Estimates from a network trained on simulations (not first-principles results)

compound; functional; result
P6₃/m Si₃N₄(101̄0)/Fd3̄m MgSc₂S₄(110) stack; ML-r2SCAN+rVV10 with HSE06 band edges; VBM of Si₃N₄ relative to MgSc₂S₄ -0.41 eV
Fd3̄m C(111)/Immm CsS(101) stack; ML-r2SCAN+rVV10 with HSE06 band edges; VBM of C relative to CsS -1.22 eV